Estimated by a model fitted to DFT

Fm-3m NaCl(110)/F-43m Li₂AgSb(110) interface by surrogate r2SCAN+rVV10 -> work of separation 0.4 J/m²
I41/amd Sn(100) on Fm-3m Pd(111) by surrogate r2SCAN+rVV10 -> work of separation 3.2 J/m²
Pm-3n V₃Ge(100)/Fddd TiSi₂(111) interface by surrogate r2SCAN+rVV10 -> work of separation 3.8 J/m²
Pnma Pd₃B(010)/P4/mmm FePt(101) interface by surrogate r2SCAN+rVV10 -> work of separation 2.8 J/m²
Pm-3m TmIn₃(100)/P6₃/mmc TaS₂(0001) interface by surrogate r2SCAN+rVV10 -> work of separation 1.7 J/m²
Pmmn Cu3Sn(100) on Pnma PtSi(100) by surrogate r2SCAN+rVV10 -> work of separation 2.5 J/m²
Pnma TiB(001) on F-43m CdS(100) by surrogate r2SCAN+rVV10 (remark: this method failed a lab check: work of separation) -> work of separation 2.8 J/m²
CuPd(110) in contact with rock salt-structured HfC(110) by surrogate r2SCAN+rVV10 (remark: this method has passed no lab check, and failed one on pairs that react) -> work of separation 4.2 J/m²